Estimated by a model fitted to DFT

- HfZrO4 in Pc, C on Hf's site next to Si on Zr's site, an ordered alloy: surrogate HSE06 neutral-state association energy 1.08 eV
- wurtzite AlN in P63mc, N interstitial and a single C atom replacing N on neighbouring sites: estimated HSE06 energy released by the reaction C_N(-1) + N_i(-1) → C_N–N_i(-2) -0.17 eV
- monoclinic ZrO2 in P21/c, 1NN complex of Li substituting for Zr with Sr on the Zr sublattice: ML-estimated HSE06 binding energy of the pair in charge state 0 1.6 eV
- c-In2O3, Cd on In's site next to interstitial Be: estimated HSE06 binding energy of the complex formed via Cd_In(-1) + Be_i(+2) → Cd_In–Be_i(+1) 1.26 eV
- rhombohedral LaAlO3, Mg occupying one La site as a nearest neighbour of the Ti_Al substitutional defect: estimated HSE06 binding energy with the Fermi level at the conduction band's bottom 0.18 eV
- wurtzite BeO in P63mc, first-neighbour pair formed by one Na atom in an interstitial position and a single Ti atom replacing Be: ML-estimated HSE06 binding energy (positive if they attract) (Fermi level at the valence band's top) -1.47 eV
- monoclinic HfO2, complex of C in place of one O atom and W substituting for Hf: ML-estimated HSE06 energy gain upon C_O(+3) + W_Hf(+1) → C_O–W_Hf(+4) 0.51 eV
- diamond-cubic Ge in Fd-3m, one N atom in an interstitial position paired with substitutional Te on the Ge site at nearest-neighbour distance: surrogate HSE06 energy lowering upon pairing, Te_Ge(+2) + N_i(-1) → Te_Ge–N_i(+1) 1.09 eV
- β-Si3N4, Sn_Si-V_Si pair: estimated HSE06 fixed-charge binding energy for Sn_Si(0) + v_Si(0) → Sn_Si–v_Si(0) 0.92 eV
- 2H-WS2 in P63/mmc, Y_W substitution next to a W_i interstitial: ML-predicted HSE06 complex binding energy for total charge -1 1.87 eV
- bulk hexagonal BN, nearest-neighbor pair of substitutional Ge on the B sublattice and Fe in place of one B atom: ML-estimated HSE06 binding energy (positive if they attract) (between neutral defects) 1.44 eV
- beta-Ga2O3 in C2/m, 1NN complex of the W-on-Ga substitution with a single Si atom replacing Ga: surrogate HSE06 complex binding energy with E_F at the host's own trapped hole's level -0.83 eV
- CaF2 in Fm-3m, substitutional Sc on the Ca site and a single S atom replacing F on neighbouring sites: estimated HSE06 binding energy (positive if they attract) (S_F(0) + Sc_Ca(+1) → S_F–Sc_Ca(+1)) 0.63 eV
- α-Al2O3, single O vacancy paired with S on the O sublattice at nearest-neighbour distance: ML-HSE06 pair binding energy (S_O(0) + v_O(+2) → S_O–v_O(+2)) 1.06 eV
- zinc-blende AlAs, W-on-Al substitution paired with K at an interstitial site at nearest-neighbour distance: estimated HSE06 binding energy evaluated at the valence band's top -0.89 eV
- zinc-blende GaAs in F-43m, lithium in place of one gallium atom next to titanium on the gallium site: estimated HSE06 binding energy of the complex formed via Li_Ga(-2) + Ti_Ga(+1) → Li_Ga–Ti_Ga(-1) 0.71 eV
- β-SiC, Ba on C's site next to Sb on Si's site: ML-estimated HSE06 binding energy in the neutral charge state 1.6 eV
- molybdenite (MoS2) in P63/mmc, nearest-neighbor pair of titanium on the molybdenum site and magnesium in place of one molybdenum atom: surrogate HSE06 binding energy for Mg_Mo(0) + Ti_Mo(0) → Mg_Mo–Ti_Mo(0) 0.65 eV
- zinc-blende GaP, Al on Ga's site next to La on Ga's site: estimated HSE06 binding energy (positive if they attract) (between neutral defects) 0.06 eV
- diamond cubic Si, Ag_Si-Sc_Si complex: ML-estimated HSE06 stabilization energy of the pair in Ag_Si(0) + Sc_Si(0) → Ag_Si–Sc_Si(0) 1.7 eV
- InGaZnO4 in P2/m, interstitial Zn beside a V_O vacancy, an ordered alloy: surrogate HSE06 energy released by the reaction v_O(0) + Zn_i(+2) + e⁻ → v_O–Zn_i(+1) 1.28 eV
- diamond, extra, interstitial Li atom paired with interstitial Li: estimated HSE06 complex binding energy, Li_i(+1) + Li_i(+1) → Li_i–Li_i(+2) -0.52 eV
- cubic Sc2O3 in Ia-3, complex of B on the Sc sublattice and a vacancy on the Sc sublattice at nearest-neighbour separation: ML-HSE06 binding energy for B_Sc(0) + v_Sc(-3) → B_Sc–v_Sc(-3) 0.71 eV
- wurtzite GaN, H_i-Li_i complex: ML-estimated HSE06 pair binding energy at total charge +2 -0.23 eV